Estimates from a network trained on simulations for real and hypothetical materials.

TiFePdTl in F-43m was studied in ML-DFT (r2SCAN), where its hydrostatic bulk modulus equals 135 GPa.

Within ML-DFT (r2SCAN), cubic Rb2PbMgF6 in No. 225 is found to have a hydrostatic bulk modulus of 58 GPa.

Within ML-DFT (r2SCAN), La6RhIrPt2 in R3 is found to have a hydrostatic bulk modulus of 49 GPa.

Within ML-r²SCAN+U, monoclinic Ga5Mo2O12 in No. 12 is found to have a hydrostatic bulk modulus of 189 GPa.

Within ML-DFT (r2SCAN), tetragonal ScAl14In in No. 123 is found to have a hydrostatic bulk modulus of 82 GPa.

Within ML-DFT (r2SCAN), Rh3ReZn4 in P1 is found to have a hydrostatic bulk modulus of 194 GPa.

Sc4Cr2O in P21/m was studied in ML-DFT (r2SCAN), where its hydrostatic bulk modulus equals 78 GPa.

Within ML-DFT (r2SCAN), orthorhombic Ga2Sn2S3O13 in No. 26 is found to have a hydrostatic bulk modulus of 43 GPa.

Within ML-DFT (r2SCAN), trigonal Y3ScAl2Si3Pd15 in No. 156 is found to have a hydrostatic bulk modulus of 144 GPa.

Within ML-DFT (r2SCAN), hexagonal Sc6RuAl2 in No. 189 is found to have a hydrostatic bulk modulus of 76 GPa.

Within ML-r²SCAN+U, trigonal AgCoIrF6 in No. 163 is found to have a hydrostatic bulk modulus of 48 GPa.

Within ML-DFT (r2SCAN), rhombohedral La21Y11TiCo5 in No. 166 is found to have a hydrostatic bulk modulus of 30 GPa.

hexagonal Sc4GaGeC2 in No. 187 was studied in ML-DFT (r2SCAN), where its hydrostatic bulk modulus equals 102 GPa.

monoclinic MgTi4Se8 in No. 12 was studied in ML-DFT (r2SCAN), where its hydrostatic bulk modulus equals 41 GPa.

Within ML-DFT (r2SCAN), orthorhombic Ba3NiGe2 in No. 26 is found to have a hydrostatic bulk modulus of 29 GPa.

Within ML-DFT (r2SCAN), Np2H7Pt2 in P-3m1 is found to have a hydrostatic bulk modulus of 98 GPa.

Within ML-DFT (r2SCAN), tetragonal PtPd2Zn5 in No. 139 is found to have a hydrostatic bulk modulus of 153 GPa.

monoclinic Cs4Ti6Cu2TeO15 in No. 12 was studied in ML-DFT (r2SCAN), where its hydrostatic bulk modulus equals 53 GPa.

La5In2Ga in Pbam was studied in ML-DFT (r2SCAN), where its hydrostatic bulk modulus equals 41 GPa.

Within ML-DFT (r2SCAN), Rh3PdZn4 in P4/mmm is found to have a hydrostatic bulk modulus of 186 GPa.

Na2Te2O7 in Imma was studied in ML-DFT (r2SCAN), where its hydrostatic bulk modulus equals 113 GPa.

Within ML-DFT (r2SCAN), RbBCl4 in Aea2 is found to have a hydrostatic bulk modulus of 10 GPa.

rhombohedral Mn3Ge2S2 in No. 166 was studied in ML-DFT (r2SCAN), where its hydrostatic bulk modulus equals 56 GPa.

orthorhombic Ca5Mg21Nb5Si4 in No. 69 was studied in ML-DFT (r2SCAN), where its hydrostatic bulk modulus equals 53 GPa.